ML-r2SCAN predicts that rhombohedral PrBiO3 (R3c) (temperature: 300) has a direction-averaged phonon thermal conductivity of the isotopically pure crystal at 300 K from the Boltzmann transport equation with r2SCAN of 2.73 W/(m·K).
ML-r2SCAN gives triclinic Al10In2HgGeAs14 (P1) a direction-averaged phonon thermal conductivity of the isotopically pure crystal at 300 K from the Boltzmann transport equation with r2SCAN of 9.4 W/(m·K).